Ba6SrHf(ScO3)6 in No. 148, oxygen vacancy, growth conditions most conducive to defect formation by ML-r2SCAN with HSE06 band edges (remark: further charges may be stable) -> midgap formation energy -1.28 eV
Sr5Sn2P6 in No. 55, potassium-for-strontium substitution by an ML model of the study of a defect (r2SCAN, against HSE06's band edges) (remark: further charges may be stable) -> defect formation energy for a midgap Fermi level, minimized over the allowed atomic chemical potentials 0.71 eV